a Sn4GaMg3(213) slab (#47) was studied in ML-r2SCAN meta-GGA, where its work function equals 3.94 eV.

Within ML-r2SCAN meta-GGA, crystalline Mo3TaC4 in contact with Al2O3 (remark: a learned potential made the glass; this method failed a lab check) is found to have a Φm,eff of 4.13 eV.